Estimates for ideal, clean interfaces

Within ML-estimated r²SCAN+rVV10, Pm-3m CuAu3(100) on P4/mmm CuAu(101) is found to have a work of separation W_sep of 2.7 J m-2.
Within ML-estimated r²SCAN+rVV10, Fe(110)/BaWO₄(101) (remark: this method failed a lab check: a work of adhesion's change between two substrates) is found to have a work of separation W_sep of 0.6 J m-2.
Within ML-estimated r²SCAN+rVV10, the ErSb(100) (Fm3̄m)/FeAs₂(101) (Pnnm) interface (remark: this method failed a lab check: work of separation) is found to have a work of separation W_sep of 1.6 J m-2.
Within ML-estimated r²SCAN+rVV10, the Co₂MnSi(211) (Fm3̄m)/Si(100) (Fd3̄m) interface (remark: this method failed a lab check: work of separation) is found to have a work of separation W_sep of 3.6 J m-2.